{"compound": "VWS4", "space_group": "P-6m2", "method": "ML-DFT-r2SCAN", "predicted E_gap [eV]": 0.0}
{"compound": "Ti2Fe14Cu15Pd5Au7", "space_group": "P3m1", "method": "ML-DFT-r2SCAN", "predicted E_gap [eV]": 0.0}
{"compound": "NHF6", "space_group": "R3m", "method": "ML-r2SCAN+rVV10", "predicted E_gap [eV]": 3.9}
{"compound": "BaMgRuSb2", "space_group": "Pm", "method": "ML-DFT-r2SCAN", "predicted E_gap [eV]": 0.0}